Machine-learning estimates, not calculations

* Cu(110) [Fm3̄m]/CuInS₂(103) [I4̄2d]: surrogate r²SCAN+rVV10 (remark: this method failed a lab check: work of separation) work of separation per unit area 1.9 J/m²